# A fitted model's guesses for possibly hypothetical materials (not first-principles results)

With ML-DFT-r2SCAN, we obtain for crystalline OsTc on amorphous HfO2 with 4.5 O/nm² between them (remark: a learned potential made the glass; this method failed a lab check) an effective work function of 4.82 eV.

With ML-DFT-r2SCAN, we obtain for a Nb3Bi gate on a-SiO2 (remark: a learned potential made the glass; this method failed a lab check) an effective work function of 4.19 eV.

Calculations on crystalline MoVN2 on amorphous HfSiO4 with ML-DFT-r2SCAN (remark: a learned potential made the glass; this method failed a lab check) yield an effective work function of 4.24 eV.

Calculations on a W3La gate on a-ZrO2 with ML-DFT-r2SCAN (remark: a learned potential made the glass; this method failed a lab check) yield an effective work function of 3.57 eV.